Task: estimate the ML-r2SCAN meta-GGA result for SrWInP2 (I-4m2).
Answer: stiffness coefficient c12 55 GPa